Crystal & Functional & Remark & Work of separation [J/m2] \\
\hline
Sr₃V₂O₈(011̄5) with a TiW(110) [bcc (110)] overlayer & ML-r2SCAN+rVV10 & this method failed a lab check & 2.00 \\